These calculated values have been blurred a little, so none is exact.

In approximate HSE06 (VASP, unrelaxed), the segregation energy from the bulk associated with substitutional Sb on Si site 2 (2 Ti and 2 Si neighbors) in layer 1 of the a-Ti0.50Si0.50/Si interface (sample 10) is about -1.3 eV.
For a-Ti0.50Ge0.50/Ge interface model 2 with As_Ge in plane 3 (site 1, 4 Ge in the first shell), the segregation energy from the bulk expected from approximate r²SCAN (Ansatz, on VASP's structure) is about -0.34 eV.
Evaluating the segregation energy from the bulk for substitutional Ga on Si site 3 (4 Ti and 2 Si neighbors) in layer 1 of the a-Ti0.50Si0.50/Si interface (sample 6) with approximate HSE06 (VASP, unrelaxed, k points: 2) gives about -1.1 eV.
Within the approximate r²SCAN (VASP, relaxed) approximation, the segregation energy from the bulk for wide sample 10 of the Si0.5Ge0.5/amorphous Ti0.50(Si,Ge)0.50 interface with Sn in place of Si at site 1 of layer 3 (surrounded by 1 Ge and 3 Si) takes the value about -0.25 eV.
The short answer is that the approximate r²SCAN (VASP, relaxed) segregation energy from the bulk for Si-site P at the junction of amorphous Ti0.50(Si,Ge)0.50 with Si0.5Ge0.5 (sample no. 12, layer 3, site no. 2, local environment: 2 Ge, 2 Si) is -0.6 eV.
For the segregation energy from the bulk for In for Ge in the film (site 17, with 5 Ti, 1 Ge and 3 Si as neighbours) at a contact of amorphous Ti0.50(Si,Ge)0.50 on Si0.5Ge0.5, wide sample 3, the approximate r²SCAN (VASP, unrelaxed) value is 0.14 eV.
Note that the approximate HSE06 with spin–orbit coupling segregation energy from the bulk for P for Ge in the film (site 5, with 3 Ti and 2 Si as neighbours) at a contact of amorphous Ti0.33(Si,Ge)0.67 on Si0.5Ge0.5, sample 3 is about -1.59 eV.
Q: What is the approximate r²SCAN (VASP, relaxed, k points: 4, spin orbit: False) segregation energy from the bulk for a-Ti0.33Si0.67/Si interface model 2 with In_Si in plane 2 (site 1, 4 Si in the first shell)? A: about -0.6 eV.
In approximate r²SCAN (VASP, relaxed), the segregation energy from the bulk associated with a-Ti0.62(Si,Ge)0.38/Si0.5Ge0.5 contact sample 1 with interstitial Se in the film (site 1, neighbors: 1 Ti, 4 Ge, 1 Si) is -2.29 eV.
What does approximate r²SCAN (VASP, relaxed, force limit: 0.01, spin orbit: False) give for the segregation energy from the bulk of Si-site Sn at the junction of amorphous Ti0.50(Si,Ge)0.50 with Si0.5Ge0.5 (sample no. 15, layer 3, site no. 1, local environment: 2 Ge, 2 Si)? 0.04 eV.
For As for Si in the film (site 5, with 7 Ti and 1 Si as neighbours) at a contact of amorphous Ti0.50Si0.50 on Si, sample 4, the segregation energy from the bulk at the approximate r²SCAN (VASP, relaxed) level of theory is about -1.1 eV.
Note that the approximate r²SCAN (VASP, relaxed, spin orbit: False) segregation energy from the bulk for a-Pt0.50Si0.50/Si interface model 3 with In_Si in plane 3 (site 1, 4 Si in the first shell) is -0.2 eV.
Evaluating the segregation energy from the bulk for a-Ti0.50(Si,Ge)0.50/Si0.5Ge0.5 contact sample #2 with Si-site S (plane 1, site #1, neighbors 3 × Ti, 2 × Ge, 1 × Si) with approximate r²SCAN (Ansatz, unrelaxed) gives about -1.9 eV.
